{"formula": "Cs₂Nb₄Ga₄AgB₄Ir₄", "sg": "No. 189", "xc": "ML-r²SCAN", "bulk modulus [GPa]": 71}
{"formula": "amorphous As28Se42Te30", "xc": "ML-r²SCAN with HSE06's shift", "remark": "a learned potential made the glass; this method failed a lab check", "estimated Tauc gap [eV]": 1.01}
{"formula": "Zn3CrCu3Ni6Pt18Rh", "sg": "C2", "xc": "ML-r²SCAN", "shear modulus [GPa]": 83}
{"formula": "La₅Bi₄O", "sg": "No. 71", "case": "(105) surface plane", "xc": "ML-r²SCAN+rVV10", "surface energy [J/m2]": 0.70}
{"formula": "NaSc(SO4)2", "sg": "C2/m", "case": "(20-1) surface, from the bulk band edges", "xc": "ML-HSE06", "ionization energy [eV]": 9.35}
{"formula": "PdAlSi", "sg": "No. 62", "xc": "ML-LDA", "energy of formation [eV/atom]": -0.51}
{"formula": "Ag(110) contact to WS₂ monolayer", "xc": "ML-r²SCAN+rVV10", "unrelaxed work of separation [J/m²]": 0.70}
{"formula": "K3Ca2Y2In3Br12Cl4", "sg": "P-31c", "xc": "ML-r²SCAN+rVV10", "hole mass [m_e]": 2.70}
{"formula": "Zr₆TaCo₃Pb₃", "sg": "No. 193", "xc": "ML-r²SCAN", "shear modulus [GPa]": 55}
{"formula": "TiAl(101)/PbF₂(111) (fluorite type) interface", "xc": "ML-r²SCAN+rVV10", "remark": "this method failed a lab check", "work of separation [J/m²]": 1.32}
{"formula": "Cd₂MnO₄", "sg": "No. 55", "xc": "ML-r²SCAN+U", "remark": "without LO-TO splitting", "top optical phonon [cm-1]": 629}
{"formula": "KTl₂Ni₂F₇", "sg": "No. 139", "xc": "ML-r²SCAN+U", "remark": "without LO-TO splitting", "top optical phonon [cm-1]": 448}
{"formula": "crystalline W3AlN4 on amorphous HfO2 with 4.5 O/nm² between them", "xc": "ML-r²SCAN", "remark": "a learned potential made the glass", "unrelaxed work of separation [J/m²]": 4.77}
{"formula": "Ba4LaYF14", "sg": "C2/c", "xc": "ML-r²SCAN0", "static permittivity": 9.7}
{"formula": "Mo₂Se₅", "sg": "No. 1", "case": "Tb-for-Mo substitution, optimal growth conditions for forming the defect", "xc": "ML-r²SCAN+rVV10 with HSE06 band edges", "remark": "further charges may be stable", "formation energy with Fermi level in mid gap [eV]": 2.84}
{"formula": "BaY₂SnSe₆", "sg": "No. 62", "xc": "ML-r²SCAN", "electronic permittivity by r2SCAN": 7.89}
{"formula": "amorphous Ca87Co13 oxynitride with 80% N", "xc": "ML-r²SCAN with HSE06's shift", "remark": "a learned potential made the glass; this method failed a lab check", "estimated Tauc gap [eV]": 2.66}
{"formula": "Sr₂PdAl₄Si₃", "sg": "No. 115", "xc": "ML-r²SCAN", "plasma frequency [eV]": 3.71}
{"formula": "a-Al₀.₅Ti₀.₅O₁.₂₇N₀.₃₂/GaN stack", "xc": "ML-r²SCAN with hybrid band edges", "remark": "a learned potential made the glass; this method failed a lab check", "electron barrier [eV]": 0.84}
{"formula": "CuCrP₂S₆", "sg": "No. 15", "case": "H in an interstitial position", "xc": "an ML model of the study of a defect (r²SCAN+rVV10, against HSE06's band edges)", "remark": "further charges may be stable", "defect's formation energy in mid-gap, under the growth that favours it [eV]": 1.38}
{"formula": "β-Al0.75Ga1.25O3/β-Al0.5In0.25Ga1.25O3 on β-Al0.5Ga1.5O3(010)", "xc": "an ML model of a dielectric-dependent hybrid + spin-orbit coupling", "remark": "this method failed a lab check", "hole barrier from the first layer into the second [eV]": -0.10}
{"formula": "BeZnSi₂As₄", "sg": "No. 82", "case": "As-site vacancy", "xc": "ML-DD-RSH-CAM", "remark": "further charges may be stable", "transition level above valence band (+1/0) [eV]": 0.51}
{"formula": "3C-SiC(100) covered by TiPdGe", "xc": "ML-r²SCAN", "interface energy [J/m²]": 1.53}
{"formula": "Ba₂CuO₂I", "sg": "No. 11", "xc": "ML-r²SCAN", "remark": "without LO-TO splitting", "top optical phonon [cm-1]": 655}
{"formula": "Hf3S3N2", "sg": "Cmcm", "xc": "ML-r²SCAN", "hole mass [m_e]": 0.66}
{"formula": "Ca₃Zr₂O₇", "sg": "No. 63", "xc": "ML-r²SCAN", "electronic permittivity by r2SCAN": 4.01}
{"formula": "Pd", "sg": "P63/mmc", "case": "dilute Y solute", "xc": "ML-r²SCAN", "heat of solution from its element [eV]": -3.41}
{"formula": "Sr6Al2VSiO14", "sg": "P-1", "xc": "ML-r²SCAN", "bulk modulus [GPa]": 121}
{"formula": "Ga(SO₄)F", "sg": "No. 2", "case": "(110) surface plane", "xc": "ML-r²SCAN", "ionization energy [eV]": 9.28}
{"formula": "Ca₂SiO₄", "sg": "No. 57", "xc": "ML-PBEsol", "static permittivity": 9.1}
{"formula": "CrNi₆SnRh₆", "sg": "No. 71", "xc": "ML-r²SCAN", "plasma frequency [eV]": 4.04}
{"formula": "ThZn₂", "sg": "No. 65", "case": "(101) surface plane", "xc": "ML-r²SCAN", "surface energy [J/m2]": 1.27}